Task: estimate the ML-DFT-PBEsol result for CaPo (P42, tetragonal).
Answer: B0 32.4 GPa

Q: What does ML-DFT (r2SCAN) give for LiS3SbSr (P21/c, monoclinic) (remark: without LO-TO splitting)?
A: The highest optical phonon frequency at Γ is 394 1/cm.